Surrogate-model predictions

| Formula | Space group | Case | Method | Association energy ((Ca_{C}-H_{i})[0] from Ca_{C}[0] + H_{i}[0], positive = bound) [eV] |
|---|---|---|---|---|
| cubic C | Fd-3m, no. 227 | H–Ca defect pair (H_{i}–Ca_{C}) | ML-DFT-HSE06 | 3.67 |